Estimated by a model fitted to DFT

When the first-neighbour pair formed by Ni at an interstitial site and W on the Hf sublattice in polar orthorhombic HfO2 is calculated with surrogate HSE06, the binding energy with the Fermi level at the host's own trapped hole's level is -1.72 eV. We ran ML-HSE06 on substitutional Ge on the Al sublattice paired with an extra, interstitial Al atom in α-Al2O3 and found that its binding energy of the pair in charge state +4 is -1.34 eV. When Co on the Si site next to a Re atom occupying a Si site in diamond cubic Si (space group Fd-3m) is calculated with ML-HSE06, the binding energy in the neutral charge state is 1.41 eV. We ran ML-HSE06 on Cd on the Si sublattice as a nearest neighbour of an extra O atom between lattice sites in α-quartz SiO2 and found that its reaction energy gain for Cd_Si(0) + O_i(+1) → Cd_Si–O_i(+1) is 2.21 eV. When a complex of substitutional La on the Zr sublattice and S replacing an O atom in monoclinic ZrO2 is calculated with ML-estimated HSE06, the association energy for La_Zr(-1) + S_O(+2) → La_Zr–S_O(+1) is 0.84 eV. When a complex of Fe on the La site and substitutional P on the O sublattice in hexagonal La2O3 is calculated with ML-HSE06, the binding energy of the complex formed via Fe_La(-3) + P_O(-1) → Fe_La–P_O(-4) is 0.5 eV. When the Sn_Si-N_i complex in 3C-SiC (space group F-43m) is calculated with ML-estimated HSE06, the binding energy of the 0 complex is -0.18 eV. We ran ML-predicted HSE06 on Nb on In's site next to W on In's site in bixbyite In2O3 (space group Ia-3) and found that its Fermi-level-dependent binding energy at mid-gap is -1.68 eV. We ran ML-predicted HSE06 on a nearest-neighbor pair of an extra, interstitial manganese atom and gallium in place of one hafnium atom in HfSiO4 (space group I41/amd) and found that its reaction energy gain for Ga_Hf(-1) + Mn_i(0) → Ga_Hf–Mn_i(-1) is 0.81 eV. We ran ML-estimated HSE06 on Be on Si's site next to Mg on Si's site in β-Si3N4 and found that its pair binding energy for a Fermi level at the valence band's top is 1.51 eV. When a nearest-neighbor pair of an extra, interstitial Co atom and a C interstitial in diamond (C) is calculated with estimated HSE06, the association energy for C_i(0) + Co_i(+1) → C_i–Co_i(+1) is 2.25 eV. We ran surrogate HSE06 on one Ag atom in place of a host Al atom next to the Cl-on-O substitution in rhombohedral LaAlO3 (space group R-3c) and found that its complex binding energy with E_F at mid-gap is 0.94 eV. When Br on O's site next to interstitial Li in wurtzite ZnO is calculated with ML-estimated HSE06, the reaction energy gain for Br_O(+1) + Li_i(+1) → Br_O–Li_i(+2) is -0.36 eV. We ran ML-predicted HSE06 on the Zr vacancy next to a Fe atom at an interstitial site in HfZrO4 (space group Pc) (an ordered alloy) and found that its defect-pair binding energy for v_Zr(-4) + Fe_i(+2) → v_Zr–Fe_i(-2) is 3.66 eV. We ran ML-estimated HSE06 on the Sn_Mg-V_Mg pair in rock-salt MgO and found that its charge-neutral pair binding energy is 9.23 eV. We ran ML-estimated HSE06 on the N_S-Ti_W complex in bulk 2H-WS2 and found that its pair binding energy (N_S(0) + Ti_W(0) → N_S–Ti_W(0)) is 0.26 eV. We ran estimated HSE06 on In on Ga's site next to Mn on Ga's site in ZB GaAs and found that its binding energy evaluated at mid-gap is 0.03 eV.